# Neural-network predictions for possibly hypothetical materials (not calculations)

With ML-r2SCAN+rVV10, we obtain for single-layer BiOBr supported on Ni(111) a work of adhesion W$_{adh}$ for rigid separation of 0.53 J/m2.
Calculations on SnBeAg$_2$Se$_4$ (I$\bar{4}$) (temperature: 300) with ML-r2SCAN yield a lattice contribution to the thermal conductivity at 300 K (directional average, single isotope per element, r2SCAN + BTE) of 0.75 W m⁻¹ K⁻¹.
With ML-r2SCAN+rVV10, we obtain for W(110) on NaTaO3(120) (orthorhombic perovskite structure) (remark: this method failed a lab check) a work of separation of 1.62 J/m2.
With ML-r2SCAN+rVV10, we obtain for Na$_2$SiS$_3$ (Cc) a formation energy of -1.17 eV per atom.
With ML-r2SCAN+rVV10 with HSE06 band edges, we obtain for an I4/mcm Fe$_2$B(101) contact to P4/nmm BaHCl(001) (remark: this method failed a lab check) an n-type barrier height of 1.61 eV.
With ML-r2SCAN with HSE06's shift, we obtain for a-Hf$_{0.96}$Al$_{0.04}$O$_{1.98}$ (remark: a learned potential made the glass; this method failed a lab check) an estimated optical band gap (Tauc) of 5.48 eV.
Calculations on a-Hf$_{0.7}$Zr$_{0.18}$Y$_{0.12}$O$_{1.94}$ with ML-r2SCAN+rVV10 (remark: a learned potential made the glass) yield an E-modulus of 144 GPa.
With ML-HSE06, we obtain for Rb3NbAs5 (Pnma) an estimated electronic band gap of 1.30 eV.
Calculations on Au2Ga2Se3S (C2) with ML-r2SCAN yield an effective mass of holes of 0.72 mₑ.
With ML-r2SCAN+rVV10 with HSE06 band edges, we obtain for K(110) in contact with zircon-type ZrSiO$_4$(101) an n-type barrier height of 1.70 eV.
Calculations on $\mathrm{N_{O}}$ in MgGeO$_3$ (C2/c) with ML-HSE06 (remark: further charges may be stable) yield a transition level ε(−/0) measured from the VBM of 2.14 eV.
Calculations on a-Si$_{0.51}$B$_{0.27}$Ba$_{0.16}$Ca$_{0.06}$O$_{1.645}$ with ML-r2SCAN+rVV10 (remark: a learned potential made the glass) yield a formation energy of -2.96 eV per atom.